GaV2C MAX phase (21-30) by ML-r2SCAN meta-GGA => r²SCAN adsorption energy of CO -2.0 eV
cobalt titanium antimonide (Co5TiSb) [Cmm2], (100) face by ML-RPBE => RPBE E_ad(OH) -0.7 eV
chromium iron silicide (Cr8FeSi3) [P42/mmc], (103) face by ML-r2SCAN meta-GGA => ΔE_F* (r2SCAN) -1.9 eV
TaSbO5 (110) [C2/c] by ML-RPBE => adsorption energy of atomic nitrogen at the GGA-RPBE level 2.4 eV